Estimated by a model fitted to DFT

ML-estimated DFT-HSE06 run on monoclinic ZrO2 in P2_1/c, no. 14, Zr-site Ge complexed with the Be interstitial finished: complex binding energy for Ge(Zr)′′ + Be(i)^× ⇌ (Ge(Zr)–Be(i))′′ (energy cost of separating the pair) = 0.74 eV
ML-predicted DFT-HSE06 run on ordered Hf0.5Zr0.5O2 in Pc, no. 7, Zr-site Fe complexed with Hf-site Ta, modeled as an ordered alloy finished: complex binding energy for neutral pair from neutral constituents (energy cost of separating the pair) = 3.77 eV
estimated DFT-HSE06 run on baddeleyite-type HfO2, Hf-site Fe complexed with the vanadium interstitial finished: complex binding energy for n-type limit, EF = Ec (energy cost of separating the pair) = 0.25 eV
ML-DFT-HSE06 run on wurtzite AlN in P63mc, Ge on Al's site next to Se on N's site finished: complex binding energy for neutral pair from neutral constituents (energy cost of separating the pair) = 2.4 eV
estimated DFT-HSE06 run on zincite (ZnO), Zn-site Cd complexed with Zn-site Fe finished: complex binding energy for neutral pair from neutral constituents (energy cost of separating the pair) = 0.11 eV
surrogate DFT-HSE06 run on diamond cubic Si in Fd-3m, no. 227, Cl interstitial complexed with the vanadium interstitial finished: complex binding energy for neutral pair from neutral constituents (energy cost of separating the pair) = 1.41 eV
ML-DFT-HSE06 run on zinc-blende GaP in F-43m, no. 216, Ga-site Al complexed with the Cu interstitial finished: complex binding energy for neutral pair from neutral constituents (energy cost of separating the pair) = 0.1 eV
ML-DFT-HSE06 run on monoclinic Ga2O3, O-site As complexed with Ga-site Mn finished: complex binding energy for As(O)′ + Mn(Ga)′ ⇌ (As(O)–Mn(Ga))′′ (energy cost of separating the pair) = -0.42 eV
ML-predicted DFT-HSE06 run on wurtzite GaN, N-site S complexed with the Be interstitial finished: complex binding energy for S(N)^• + Be(i)^•• + 2 e⁻ ⇌ (S(N)–Be(i))^• (energy cost of separating the pair) = -0.38 eV
surrogate DFT-HSE06 run on alpha-quartz SiO2, Si-site Ba complexed with the H interstitial finished: complex binding energy for p-type limit, EF = Ev (energy cost of separating the pair) = 0.61 eV
surrogate DFT-HSE06 run on zinc-blende GaAs in F-43m, Si on As's site next to Ti on Ga's site finished: complex binding energy for Si(As)′ + Ti(Ga)^× ⇌ (Si(As)–Ti(Ga))′ (energy cost of separating the pair) = 0.02 eV
ML-DFT-HSE06 run on beta-Si3N4 in P6_3/m, no. 176, Si-site Ag complexed with a Si-on-N antisite finished: complex binding energy for Ag(Si)^× + Si(N)^•• ⇌ (Ag(Si)–Si(N))^•• (energy cost of separating the pair) = 6.59 eV